These calculated values have been blurred a little, so none is exact

Crystal, Symmetry, Case, Method, Remark, Result
hexagonal GaN, -, Si substituting for Ga beside Si substituting for Ga, approximate HSE06, -, binding energy when E_F lies at the conduction band's bottom -0.67 eV
3C-SiC, -, Be on Si's site, approximate HSE06, -, position of the 0/-1 level above the VBM 0.17 eV
monoclinic HfO2, -, interstitial H atom immediately neighbouring Ca occupying one Hf site, approximate HSE06, the host may rearrange around Ca_Hf–H_i(+2); the host may rearrange around Ca_Hf–H_i(+1), depth of the +2/+1 level below the CBM 5.85 eV
β-Ga2O3, C2/m, nearest-neighbour pair of Sn occupying one Ga site and substitutional Li on the Ga site, approximate HSE06, -, binding energy (positive if they attract) (between neutral defects) 3.12 eV